Properties predicted by machine learning for known or invented materials.

CoNi (Pmmn) | ML-DFT (r2SCAN) | plasma frequency: 6.53 eV
Mn in the Al matrix (T = 850 K) | ML-DFT (r2SCAN) | free energy of segregation to grain boundaries: -0.09 eV
ThNbC2 (Pnma), (001) surface | ML-r²SCAN+rVV10 | work function: 4.03 eV
junction between Hg0.25Cd0.6875Mg0.0625Te and InAlSb (In fraction 0.5), (001) orientation, at the in-plane lattice constant of In0.375Al0.625Sb | ML-HSE06 with spin–orbit coupling (remark: this method failed a lab check) | hole barrier from the first layer into the second: -0.28 eV
Al33C67 glass (density 2.994 g/cm³) | ML-r²SCAN+rVV10 (remark: a learned potential made the glass) | formation energy: 0.38 eV/atom
LaPd7Bi2 (I4/mmm) | ML-DFT (r2SCAN) | plasma frequency: 3.85 eV
AlHg3 (10-10) (P6_3/mmc) | ML-DFT (r2SCAN) | work function: 4.18 eV
amorphous SiO2/HfO2 with a mixed-oxide dipole layer (75% Ce, 25% Ho) | ML-DFT (r2SCAN) (remark: a learned potential made the glass; this method failed a lab check; the HfO2 is largely crystalline) | threshold shift: -0.448 V
U2RuGeN (P4/mmm) | ML-hybrid DFT (HSE06) | estimated band gap: 0.00 eV
HfAgLa2Ga2 (P-3m1) | ML-DFT (r2SCAN) | shear modulus: 28.7 GPa
92Ta2O5·8Y2O3 glass | ML-r²SCAN+rVV10 (remark: a learned potential made the glass) | formation energy: -3.09 eV/atom
MgZrTeO6 (P-31c), tellurium-site vacancy | ML-DD-RSH-CAM (remark: further charges may be stable) | transition level above valence band (0/-1): 3.52 eV